Output of a DFT surrogate for possibly hypothetical materials (not calculations).

formula	space group	theory	remark	result
triclinic Co11OsSi4	P1, No. 1	ML-r²SCAN	-	bulk modulus K 227 GPa
glassy Sb31Se40Te25S4	-	ML-r2SCAN with HSE06's shift	a learned potential made the glass; this method failed a lab check	predicted Tauc optical gap 0.92 eV
GaSb/In0.3125Al0.6875P0.3125Sb0.6875 on CdS0.3125Se0.6875(110)	-	ML-HSE06 + spin-orbit coupling	this method failed a lab check	valence band lineup (GaSb measured from In0.3125Al0.6875P0.3125Sb0.6875) 0.54 eV
monoclinic Y2CrN4	P21/m, No. 11	ML-r²SCAN	-	bulk modulus K 129 GPa